Cu(111)/polar orthorhombic hafnia-type ZrO2(100) / ML-r²SCAN+rVV10 (remark: this method failed a lab check) / work of interfacial separation per unit area 1.0 J/m^2
As dissolved in Ta at 700 K / ML-DFT-r2SCAN / free energy of solute segregation to grain boundaries -1.4 eV